Q: What does ML-hybrid DFT (HSE06) give for AgRu2O4 (Pnma)?
A: The estimated band-gap energy is 0.1 eV.

Q: What does ML-GW (G0W0 from r²SCAN) give for LuNaO2 (R-3m, No. 166)?
A: The estimated band-gap energy is 6.7 eV.

Q: What does ML-hybrid DFT (HSE06) give for Sn16PtCa7O32 (P1, No. 1)?
A: The estimated band-gap energy is 2.3 eV.

Q: What does ML-hybrid DFT (HSE06) give for Sm2Se3O12 (Pbcn, No. 60) (remark: 4f levels left out)?
A: The estimated band-gap energy is 6.3 eV.

Q: What does ML-hybrid DFT (HSE06) give for Na2CaThF8 (I-4m2)?
A: The estimated band-gap energy is 9.2 eV.

Q: What does ML-hybrid DFT (HSE06) give for Ag3SbS4 (Pmn21)?
A: The estimated band-gap energy is 1.2 eV.

Task: estimate the ML-hybrid DFT (HSE06) result for Ba4CrCo6WF26 (P42/mmc).
Answer: estimated band-gap energy 2.4 eV

Q: What does ML-hybrid DFT (HSE06) give for NH4K6Li4Tl4Be6AlF30 (Cm, No. 8)?
A: The estimated band-gap energy is 5.7 eV.

Q: What does ML-hybrid DFT (HSE06) give for ThAgKS3 (Cmcm, No. 63)?
A: The estimated band-gap energy is 3.3 eV.

Task: estimate the ML-hybrid DFT (HSE06) result for LiRu2V4O14 (P-1, No. 2).
Answer: estimated band-gap energy 0.3 eV

Task: estimate the ML-hybrid DFT (HSE06) result for K7RbAl8Zn8F48 (Imma).
Answer: estimated band-gap energy 7.6 eV

Q: What does ML-hybrid DFT (HSE06) give for C14H20O2S (P1, No. 1)?
A: The estimated band-gap energy is 4.9 eV.

Task: estimate the ML-DD-r²SCANH with spin-orbit coupling result for GaK3Te3 (P2_13, No. 198).
Answer: estimated band-gap energy 3.1 eV

Q: What does ML-hybrid DFT (HSE06) give for LaCsSe2 (Pm, No. 6)?
A: The estimated band-gap energy is 2.8 eV.

Q: What does ML-hybrid DFT (HSE06) give for RuCrNiO6 (P4_2nm, No. 102)?
A: The estimated band-gap energy is 0.8 eV.

Q: What does ML-hybrid DFT (HSE06) give for Ga2Sr3O5Br2 (I4/mmm, No. 139)?
A: The estimated band-gap energy is 3.5 eV.

Q: What does ML-GW (G0W0 from r²SCAN) give for ZnCdSeS (P3m1, No. 156)?
A: The estimated band-gap energy is 2.3 eV.

Q: What does ML-hybrid DFT (HSE06) give for RaGeO3 (P21/m)?
A: The estimated band-gap energy is 4.9 eV.

Task: estimate the ML-hybrid DFT (HSE06) result for Sn22GdSbO48 (Cmm2, No. 35).
Answer: estimated band-gap energy 2.9 eV

Q: What does ML-hybrid DFT (HSE06) give for MnAgF5 (C2/c, No. 15)?
A: The estimated band-gap energy is 1.2 eV.

Q: What does ML-hybrid DFT (HSE06) give for SnCa5Sb2 (Pnma, No. 62)?
A: The estimated band-gap energy is 0.7 eV.

Q: What does ML-hybrid DFT (HSE06) give for W2Cr13V3Al3Se34 (R3m, No. 160)?
A: The estimated band-gap energy is 0.7 eV.

Q: What does ML-hybrid DFT (HSE06) give for Cs4P2Se9 (C2/c, No. 15)?
A: The estimated band-gap energy is 2.4 eV.

Task: estimate the ML-hybrid DFT (HSE06) result for Zn4Si3Se10 (I-42d, No. 122).
Answer: estimated band-gap energy 3.0 eV